Neural-network predictions for known or invented materials.

Calculations on the interface of In0.3125Ga0.6875As0.375Sb0.625 with CdxMg1−xS (x = 0.8125), strained to In0.125Al0.875Sb (001) with ML-HSE06 + spin-orbit coupling yield an estimated bandgap of Cd0.8125Mg0.1875S of 1.73 eV.